Machine-learning estimates, not calculations

estimated r2SCAN+rVV10 gives a monoclinic ZrO2(110)/FeF2(101) junction a work of separation per unit area of 1.31 J/m2.
estimated r2SCAN+rVV10 predicts that P213 PdGa(100) on Pnma SrZrO3(001) (remark: this method failed a lab check: work of separation) has a work of separation per unit area of 1.04 J/m2.
estimated r2SCAN+rVV10 predicts that a LaMg3(100)/ScB2(11-20) junction has a work of separation per unit area of 2.86 J/m2.
estimated r2SCAN+rVV10 gives Nb(110)/W2C(111) (ζ-Fe2N structure) (remark: this method has passed no lab check, and failed one on pairs that react) an interface separation energy of 4.32 J/m2.
estimated r2SCAN+rVV10 predicts that a PdCoO2(0001)/Th(100) junction has a work of separation per unit area of 5.53 J/m2.
estimated r2SCAN+rVV10 predicts that a Xe(100)/InAs(100) junction has a work of separation per unit area of 0.18 J/m2.
estimated r2SCAN+rVV10 gives Pnma TiSi(110) on Ima2 Ca2Al2O5(010) (remark: this method failed a lab check: work of separation) a work of separation per unit area of 1.83 J/m2.
estimated r2SCAN+rVV10 predicts that a ThIr5(10-10)/AgAlSe2(110) junction (remark: this method failed a lab check: work of separation) has a work of separation per unit area of 2.51 J/m2.
estimated r2SCAN+rVV10 gives Hf(0001)/ThO2(111) (fluorite structure) (remark: this method failed a lab check: a work of adhesion's change between two substrates) an interface separation energy of 1.64 J/m2.
estimated r2SCAN+rVV10 predicts that Cmce CoGe2(201) on P2/c YTaO4(001) (remark: this method failed a lab check: work of separation) has a work of separation per unit area of 0.61 J/m2.
estimated r2SCAN+rVV10 predicts that a MgAl2Se4(0001)/CaF2(111) junction has a work of separation per unit area of 0.32 J/m2.
estimated r2SCAN+rVV10 predicts that a Ba3SnO(111)/Nb3Te(111) junction has a work of separation per unit area of 2.23 J/m2.
estimated r2SCAN+rVV10 gives a NiAs(10-11)/GaSb(110) junction (remark: this method failed a lab check: work of separation) a work of separation per unit area of 1.25 J/m2.
estimated r2SCAN+rVV10 predicts that a PtSi(100)/Pb2O3(10-2) junction (remark: this method failed a lab check: work of separation) has a work of separation per unit area of 2.55 J/m2.
estimated r2SCAN+rVV10 predicts that Pt3Sn(111)/SrO(110) (rock salt structure) (remark: this method failed a lab check: a work of adhesion's change between two substrates) has an interface separation energy of 1.61 J/m2.
estimated r2SCAN+rVV10 gives I4/m Zr5Te4(110) on Pnma Ir2Si(100) a work of separation per unit area of 2.77 J/m2.